{"compound": "LiSrIF2", "space_group": "P2_1/m", "method": "ML-HSE", "estimated band-gap energy [eV]": 5.34}
{"compound": "MgV2Zn3O6", "space_group": "Immm", "method": "ML-HSE", "estimated band-gap energy [eV]": 1.41}
{"compound": "Li2Ti2Sb2O", "space_group": "P-1", "method": "ML-HSE", "estimated band-gap energy [eV]": 0.05}
{"compound": "Cs2Tl3Cu3Pd2O10", "space_group": "P1", "method": "ML-HSE", "estimated band-gap energy [eV]": 2.08}
{"compound": "Ge5Te3", "space_group": "C222_1", "method": "ML-HSE", "estimated band-gap energy [eV]": 0.22}
{"compound": "Ti4SrN2", "space_group": "Cmcm", "method": "ML-HSE", "estimated band-gap energy [eV]": 0.00}
{"compound": "Ca24Al6Bi2As3P", "space_group": "P2_1/c", "method": "ML-HSE", "estimated band-gap energy [eV]": 0.05}
{"compound": "Li5BiTe4", "space_group": "Pmmn", "method": "ML-HSE", "estimated band-gap energy [eV]": 1.63}
{"compound": "Mg2InRhO5", "space_group": "P-1", "method": "ML-HSE", "estimated band-gap energy [eV]": 2.99}
{"compound": "Li4Ca2ZrTiO8", "space_group": "P3121", "method": "ML-HSEsol", "estimated band-gap energy [eV]": 5.09}
{"compound": "Rb2HfTeS2", "space_group": "C2/m", "method": "ML-HSE", "estimated band-gap energy [eV]": 2.20}
{"compound": "In11H6NBa3P", "space_group": "P-1", "method": "ML-HSE", "estimated band-gap energy [eV]": 0.00}
{"compound": "AuGaS2", "space_group": "Pccm", "method": "ML-HSE", "estimated band-gap energy [eV]": 2.05}
{"compound": "zinc-blende AlSb", "method": "ML-G0W0 with spin-orbit coupling", "estimated band-gap energy [eV]": 1.78}
{"compound": "CaCuOsO6", "space_group": "P312", "method": "ML-HSE", "estimated band-gap energy [eV]": 1.38}
{"compound": "Th4ZrC5", "space_group": "I4/m", "method": "ML-HSE", "estimated band-gap energy [eV]": 0.00}